A fitted model's guesses for known or invented materials (not first-principles results):

formula & space group & system & method & remark & result \\
\hline
PtMo on amorphous HfO2 & - & - & ML-r²SCAN & a learned potential made the glass & unrelaxed W$_{sep}$ 2.49 J/m^2 \\
Ga$_{7}$SbAsSe$_{8}$S$_{2}$ & P1 & - & ML-r2SCAN+rVV10 & - & κ$_{L}$ (avg., isotopically pure, 300 K, r2SCAN-BTE) 2.44 W/m·K \\
Be3Tl2Se6 & R3 & - & ML-r2SCAN+rVV10 & - & effective mass of holes 0.89 m0 \\
MgMo2H4C2O6 & I4mm & - & ML-r2SCANh & - & optical dielectric constant 3.31 \\
MgIn$_{2}$SnAs$_{4}$ & I$\bar{4}$2m & (102) surface & ML-r2SCAN+rVV10 & - & IP 5.22 eV \\
Tm3Sb5O12 & I-43m & (211) surface & ML-r²SCAN & 4f levels left out & IP 5.25 eV \\
cubic BaSnO$_{3}$(100) on trigonal Pr$_{2}$O$_{3}$(0001) & - & - & ML-r2SCAN+rVV10 with HSE06 band edges & 4f levels left out & band offset VBM(BaSnO$_{3}$) − VBM(Pr$_{2}$O$_{3}$) -0.61 eV \\
MnSn$_{2}$TeO$_{8}$ & Cmmm & - & ML-r2SCAN+U and HSE06 & - & optical dielectric constant 4.11 \\
Ca$_{4}$Sb$_{2}$Te & I$\bar{4}$2d & Sb self-interstitial ($\mathrm{Sb_{i}}$), at the defect's most favorable μ limit & ML-r2SCAN with HSE06 band edges & further charges may be stable & formation energy (E$_{F}$ = E$_{g}$/2) 2.19 eV \\
La4Mg7Cu2O15 & C2/c & - & ML-r²SCAN & - & electron band mass 11.3 m0 \\
Zr3Ir on 6H-SiC(000-1) & - & - & ML-r2SCAN with HSE06 band edges & this method failed a lab check & E$_{c}$ − E$_{F}$ at the interface 1.08 eV \\
Ni7SnSb2P2 & I4/mmm & - & ML-r²SCAN & - & plasma frequency 4.30 eV \\
Mg$_{2}$HgGe$_{3}$MoN$_{8}$ & Pmn2$_{1}$ & - & ML-r²SCAN & - & effective mass of holes 1.83 m0 \\
C$_{11}$H$_{14}$N$_{4}$O$_{9}$ & P2$_{1}$ & at T = 300 K & ML-r²SCAN & - & lattice contribution to thermal conductivity in the isotopically pure limit 1.21 W/m·K \\
Ta3Nb9In4O24 & R3 & - & ML-r²SCAN & - & G 34.6 GPa \\
CoWPt6 & P-6m2 & - & ML-r²SCAN & - & K$_{0}$ 272 GPa \\
a-Y–Si–La–O (17.8 at.% Y, 14.8 at.% Si, 4.4 at.% La and 63 at.% O) & - & - & an ML model of a learned potential & - & mass density (ρ) 4.36 g/cm³ \\
Sr$_{4}$Zn$_{3}$Ga & Pm & pair of Zn_Sr and Sr_Zn antisite defects, charge: 0 & ML-r²SCAN & - & antisite pair formation energy (nearby sites) 2.00 eV \\
amorphous SiO2/HfO2 with an oxide layer of 75% W and 25% Rb & - & - & ML-r²SCAN & a learned potential made the glass; this method failed a lab check; the HfO2 is largely crystalline & threshold voltage shift -0.877 V \\
Li$_{2}$ZnCdTe$_{2}$Se$_{2}$ & Imm2 & - & ML-r2SCAN+rVV10 & - & predicted energy band gap 0.68 eV \\
P63/mmc InSe(0001) on Pbca HfO2(010) & - & - & ML-r2SCAN+rVV10 with HSE06 band edges & - & band offset VBM(InSe) − VBM(HfO$_{2}$) 2.62 eV \\
Hf$_{3}$ScAlGe & P$\bar{3}$1m & - & ML-r²SCAN & - & ΔE$_{f}$ -0.43 eV/atom \\
Ag3Cr on amorphous HfSiO4 & - & - & ML-r²SCAN & a learned potential made the glass; this method failed a lab check & effective work function 4.18 eV \\
AuNb$_{2}$Sb$_{6}$ & C2/m & (20$\bar{1}$) surface & ML-r2SCAN+rVV10 & - & work function Φ 4.69 eV \\